Properties predicted by machine learning for possibly hypothetical materials:

- orthorhombic Ni6FeO8 in Immm, #71: ML-DFT-HSE06 high-frequency dielectric constant 5.60
- rhombohedral Na3ErH6 in R3, #146: ML-DFT-r2SCAN high-frequency dielectric constant 3.19
- triclinic C22H24Cd2N6O14 in P-1, #2: ML-DFT-r2SCAN high-frequency dielectric constant ε∞ (r2SCAN) 2.83
- monoclinic Ca2ScVO6 in C2/m, #12: ML-DFT-HSE06 high-frequency dielectric constant 5.07
- Sr3Mo2S9 in C2/c: ML-HSEsol high-frequency dielectric constant 6.38
- triclinic In3Ag3Te2SeS3 in P-1, #2: ML-r2SCAN and r2SCAN+rVV10 high-frequency dielectric constant 8.1
- triclinic K6V5P5O28 in P-1, #2: ML-DFT-HSE06 high-frequency dielectric constant 2.80
- triclinic AlGa6Bi3O15 in P1, #1: ML-DFT-HSE06 high-frequency dielectric constant 4.01
- monoclinic Ca2Eu4SiNi2O12 in P2_1/c, #14: ML-DFT-HSE06 high-frequency dielectric constant 4.17
- tetragonal CBCl4 in P-42c, #112: ML-DFT-r2SCAN high-frequency dielectric constant ε∞ (r2SCAN) 2.64
- trigonal SrMnTeO6 in P312, #149: ML-DFT-HSE06 high-frequency dielectric constant 3.78
- monoclinic TlPSeO5 in P2_1, #4: ML-DFT-HSE06 high-frequency dielectric constant 3.02